Surrogate-model predictions

| compound | symmetry | case | theory | result |
|---|---|---|---|---|
| ZnTe | - | interstitial Mn atom, q = 0, zinc-blende | estimated r2SCAN | migration energy 0.32 eV |
| wurtzite GaN | - | Hf_Ga-Be_i pair | surrogate HSE06 | complex binding energy for total charge +1 -0.18 eV |
| bixbyite In2O3 | Ia-3 | Na atom at an interstitial site beside a K atom at an interstitial site | ML-HSE06 | neutral complex dissociation energy -0.22 eV |
| O1 Zn1 | - | complex of interstitial Mn and interstitial vanadium | ML-HSE06 | binding energy (positive if they attract) (Mn_i(+2) + vanadium_i(+2) → Mn_i–vanadium_i(+4)) -1.06 eV |